Approximate values from a learned model for materials that may not exist:

Task: estimate the ML-r2SCAN result for crystalline TlCr on amorphous ZrO2 (remark: a learned potential made the glass; this method failed a lab check).
Answer: WF_eff 3.9 eV

Task: estimate the ML-r2SCAN result for orthorhombic TaPO5 in P2_12_12_1 (T = 300 K).
Answer: lattice thermal conductivity κ_pure of isotopically pure material 4 W/(m K)

Q: What does ML-r2SCAN give for hexagonal Zr5Sn3C in P6_3/mcm?
A: The heat of formation is -0.8 eV/atom.

Q: What does ML-HSE06 give for a (10-2) slab of monoclinic BaAsO3F in P2_1/c (from the bulk band edges)?
A: The VBM depth below vacuum is 8.0 eV.